Machine-learning estimates, not calculations

crystal & symmetry & case & theory & remark & result \\
\hline
ordered ferroelectric Hf$_{0.5}$Zr$_{0.5}$O$_{2}$ & - & Fe hopping between interstitial positions, net charge 0 & surrogate hybrid DFT (HSE06) & - & migration barrier 1.55 eV \\
corundum (Al$_{2}$O$_{3}$) & - & pair made of O-site Se and Al-site C (Se$_{\mathrm{O}}$–C$_{\mathrm{Al}}$) & ML-hybrid DFT (HSE06) & shallow levels aren't counted & transition level above valence band (-3/-4) 7.32 eV \\
sinoite (Si$_{2}$N$_{2}$O) & - & pair made of Si-site Zr and an O antisite on the N site (Zr$_{\mathrm{Si}}$–O$_{\mathrm{N}}$) & ML-estimated hybrid DFT (HSE06) & shallow levels aren't counted & transition level above valence band (+1/-1) 4.18 eV \\
α-GaN & - & pair made of Ga-site Zr and Ga-site Ca (Zr$_{\mathrm{Ga}}$–Ca$_{\mathrm{Ga}}$) & ML-estimated hybrid DFT (HSE06) & - & binding energy (positive if they attract) (Ca_Ga(-1) + Zr_Ga(+1) → Ca_Ga–Zr_Ga(0)) 0.56 eV \\
α-quartz GeO$_{2}$ & - & pair made of O-site S and O-site As (S$_{\mathrm{O}}$–As$_{\mathrm{O}}$) & ML-hybrid DFT (HSE06) & shallow levels aren't counted & transition level above valence band (+4/+3) 0.2 eV \\
4H-SiC & P6$_{3}$mc & pair made of H at an interstitial site and Si-site Sc (H$_{\mathrm{i}}$–Sc$_{\mathrm{Si}}$) & ML-estimated hybrid DFT (HSE06) & - & binding energy (positive if they attract) (Sc_Si(-1) + H_i(+1) → Sc_Si–H_i(0)) 1.69 eV \\
zinc blende AlAs & - & Co hopping between interstitial positions, singly positive & ML-DFT (r2SCAN) & - & migration barrier 0.61 eV \\
h-BN & P63/mmc & B on N's site next to F on N's site & ML-predicted hybrid DFT (HSE06) & - & binding energy (positive if they attract) (B_N(0) + F_N(+2) → B_N–F_N(+2)) 0.56 eV \\
c-In$_{2}$O$_{3}$ & - & pair made of In-site Sc and In-site B (Sc$_{\mathrm{In}}$–B$_{\mathrm{In}}$) & ML-predicted hybrid DFT (HSE06) & shallow levels aren't counted & transition level above valence band (+1/0) 0.78 eV \\
diamond cubic Si & - & pair made of Mg at a substitutional site and Ag at a substitutional site (Mg$_{\mathrm{Si}}$–Ag$_{\mathrm{Si}}$) & ML-hybrid DFT (HSE06) & shallow levels aren't counted & transition level above valence band (0/-1) 0.57 eV \\
LaAlO3 & R-3c & Mn migration by the interstitial mechanism, rhombohedral, charge 0 & estimated DFT (r2SCAN) & - & migration barrier 1.05 eV \\
β-Ga$_{2}$O$_{3}$ & - & O-vacancy-assisted migration of O-site P, singly positive & surrogate DFT (r2SCAN) & - & migration barrier 2.41 eV \\